This document contains no calculations or measurements, only machine-learned estimates of what each named method would give. Some random noise has been added.

If you need the segregation energy per dopant atom for Zn at an interstitial site sitting between the Al film and the SiGe(110) surface (remark: an idealized interface), ML-predicted r2SCAN gives -1.8 eV.
ML-predicted r2SCAN predicts the best-site segregation energy (interface minus semiconductor interior) for an extra Nb atom between lattice sites at the buried interface of Pt2Si-covered Si(111) (remark: an idealized interface) to be -2.3 eV.
Property: segregation energy (best interface site versus semiconductor bulk, negative values favour pile-up); system: a single Cu interstitial at the Si(111) face beneath a layer of Mo3Si (remark: an idealized interface); ML-predicted r2SCAN value: -1.23 eV.
The ML-predicted r2SCAN number for the segregation energy per dopant atom of an extra H atom between lattice sites at the boundary between Si(110) and a film of ScSn2 (remark: an idealized interface) is -1.5 eV.
For Sn on a host lattice site at the boundary between Si(001) and a film of amorphous CaO (remark: an idealized interface; a learned potential made the glass), the segregation energy (minimum dopant energy over interface sites minus its energy within the semiconductor) at the ML-predicted r2SCAN level of theory is -0.1 eV.
Next is an extra Au atom between lattice sites at the interface of Ga (α-gallium) on Ge(001) (remark: an idealized interface), where ML-predicted r2SCAN puts the minimum segregation energy (interface minus semiconductor interior, at the most favourable site) at about -2.96 eV.
ML-predicted r2SCAN puts the best-site segregation energy for substitutional Sb sitting between the Hf2Ga3 film and the Si(110) surface (remark: an idealized interface) at -1.32 eV.
The ML-predicted r2SCAN value of the segregation energy per dopant atom for amorphous SnO2 on Si(001) with B substituting for Si at the interface (remark: an idealized interface; a learned potential made the glass) is -0.4 eV.
The short answer is that the ML-predicted r2SCAN segregation energy (energy change on moving the dopant from inside the semiconductor to its most stable interface site) for an extra Zr atom between lattice sites at the interface of Cd (hcp) on SiGe(110) (remark: an idealized interface) is -2.06 eV.
For the H interstitial at the plane of contact between amorphous Ta0.6Si0.4O2.3 and Si(001) (remark: an idealized interface; a learned potential made the glass), the segregation energy (dopant energy at the best interface site minus that inside the semiconductor) expected from ML-predicted r2SCAN is 0.1 eV.
Result for an interface between Gd3Si5 and SiGe(110) containing an interstitial B atom (remark: an idealized interface), ML-predicted r2SCAN level, segregation energy (dopant energy at the best interface site minus that inside the semiconductor): -4.4 eV.
For substitutional Mg on the Si site in the interfacial region of TaC (rock salt)/Si(001) (remark: an idealized interface), the ML-predicted r2SCAN interfacial segregation energy (energy at the preferred interface site, taking the semiconductor interior as zero) is -3.5 eV.
Entry for substitutional As at the buried interface of amorphous Ho0.7Si0.3O1.41N0.16-covered Ge(001) (remark: an idealized interface; a learned potential made the glass): ML-predicted r2SCAN interface segregation energy = -0.5 eV.
The table lists the ML-predicted r2SCAN bulk-to-interface segregation energy for an interface between Sn and Ge(001) containing an extra Fe atom between lattice sites (remark: an idealized interface) as about -2.2 eV.
